Calculated results with some random noise added

polar orthorhombic HfO2 (Pca21), tungsten replacing a hafnium atom by approximate HSE06 => ε(0/-1) − E_V 4.7 eV
4H-SiC, P replacing a Si atom next to interstitial O by approximate HSE06 => E_C − ε(+1/-1) 0.73 eV